Estimates, from a fitted model

For each compound: ML-estimated melting point [K]; ML-estimated θ_D [K]; ML-estimated incompressibility [gigapascals]
Ga1.92In0.08Te3 = 1044 193 32
K0.9Rb0.1CoF3 = 1195 428 76
Ni2La3 = 923 150 40
SeF6 = 154 152 6.9
Au2Cd3NbSc6 = 1454 259 90
CoB2 = 1745 801 260
Ni3Ga2Te2 = 1066 223 61
CeMn2 = 1245 238 68
La2Si5Ni3 = 1729 453 130
RbH3I = 492 138 10
Sn2Ta3La2F29 = 732 257 32
Cs1.24K0.76 = 328 49.8 2.3
Br2IRb = 522 108 9
Ru0.8Ir0.2O2 = 1727 518 280
SrIBr = 944 156 25
La2B5F21 = 621 321 39
HfGe3 = 1388 356 110
SnMn2Er = 1570 285 75
In9Au8Gd26 = 1437 176 61
ZnCsPS3 = 941 191 19
CaNaF3 = 1274 465 57
BeTeO4 (I-4) = 1200 381 44
AuCa = 1319 185 52
SiAs3Cl13 = 283 155 8